crystal & method & remark & predicted Tauc bandgap E_g [eV] \\
\hline
amorphous Si67N33 oxynitride with 60% N & ML-r2SCAN with HSE06's shift & a learned potential made the glass; this method failed a lab check & 4.27 \\
amorphous Zn41Si30Al19Ba10 oxide & ML-r2SCAN with HSE06's shift & a learned potential made the glass; this method failed a lab check & 4.20 \\
amorphous tellurium silicon oxide (Te0.8Si0.2O2) & ML-r2SCAN with HSE06's shift & a learned potential made the glass; this method failed a lab check & 3.65 \\
amorphous Sn–Si–Sb–Te (3 at.% Sn, 17 at.% Si, 55 at.% Sb and 25 at.% Te) & ML-r2SCAN with HSE06's shift & a learned potential made the glass; this method failed a lab check & 0.30 \\
amorphous Al47N34W11Si8 oxide & ML-r2SCAN with HSE06's shift & a learned potential made the glass; this method failed a lab check & 4.39 \\
amorphous Si40Hf34Al26 oxynitride with 14% N & ML-r2SCAN with HSE06's shift & a learned potential made the glass; this method failed a lab check & 4.92 \\
amorphous hafnium zirconium niobium oxide (Zr/(Hf+Zr+Nb) = 0.13, Nb/(Hf+Zr+Nb) = 0.11) & ML-r2SCAN with HSE06's shift & a learned potential made the glass; this method failed a lab check & 4.51 \\
amorphous HfWScGeOx (Hf:W:Sc:Ge = 55:28:9:8) & ML-r2SCAN with HSE06's shift & a learned potential made the glass; this method failed a lab check & 4.25 \\
amorphous SiBAlTiOx (Si:B:Al:Ti = 74:14:7:5) & ML-r2SCAN with HSE06's shift & a learned potential made the glass; this method failed a lab check & 5.08 \\
amorphous Zr-B-Y-O-N (cation ratio Zr:B:Y = 39:36:25, N/(N+O) = 0.47) & ML-r2SCAN with HSE06's shift & a learned potential made the glass; this method failed a lab check & 3.49 \\
amorphous Ge70Ta18Ti12 oxide & ML-r2SCAN with HSE06's shift & a learned potential made the glass; this method failed a lab check & 4.90 \\
amorphous Ge–As–Te (19 at.% Ge, 53 at.% As and 28 at.% Te) & ML-r2SCAN with HSE06's shift & a learned potential made the glass; this method failed a lab check & 0.64 \\
amorphous HfLaZrOx (Hf:La:Zr = 54:40:6) & ML-r2SCAN with HSE06's shift & a learned potential made the glass; this method failed a lab check & 5.41 \\
amorphous TaBaZrTiOx (Ta:Ba:Zr:Ti = 57:17:13:13) & ML-r2SCAN with HSE06's shift & a learned potential made the glass; this method failed a lab check & 4.58 \\
amorphous SiHfPMgOx (Si:Hf:P:Mg = 68:16:8:8) & ML-r2SCAN with HSE06's shift & a learned potential made the glass; this method failed a lab check & 6.47 \\
amorphous As–Sb–Se (13 at.% As, 16 at.% Sb and 71 at.% Se) & ML-r2SCAN with HSE06's shift & a learned potential made the glass; this method failed a lab check & 1.33 \\
amorphous Si-Sr-Y-La-O-N (cation ratio Si:Sr:Y:La = 46:28:17:9, N/(N+O) = 0.18) & ML-r2SCAN with HSE06's shift & a learned potential made the glass; this method failed a lab check & 4.74 \\
amorphous Si-Y-O-N (cation ratio Si:Y = 59:41, N/(N+O) = 0.41) & ML-r2SCAN with HSE06's shift & a learned potential made the glass; this method failed a lab check & 4.56 \\
amorphous magnesium tungsten oxide (W/(Mg+W) = 0.15) & ML-r2SCAN with HSE06's shift & a learned potential made the glass; this method failed a lab check & 4.36 \\
amorphous Bi–In (88 at.% Bi and 12 at.% In) & ML-r2SCAN with HSE06's shift & a learned potential made the glass; this method failed a lab check & 0.78 \\
amorphous SiGaOx (Si:Ga = 59:41) & ML-r2SCAN with HSE06's shift & a learned potential made the glass; this method failed a lab check & 4.75 \\
amorphous SnGeInOx (Sn:Ge:In = 55:32:13) & ML-r2SCAN with HSE06's shift & a learned potential made the glass; this method failed a lab check & 2.54 \\
amorphous lanthanum zirconium scandium oxide (Zr/(La+Zr+Sc) = 0.13, Sc/(La+Zr+Sc) = 0.08) & ML-r2SCAN with HSE06's shift & a learned potential made the glass; this method failed a lab check & 5.03 \\
amorphous YAlHfOx (Y:Al:Hf = 62:21:17) & ML-r2SCAN with HSE06's shift & a learned potential made the glass; this method failed a lab check & 5.54 \\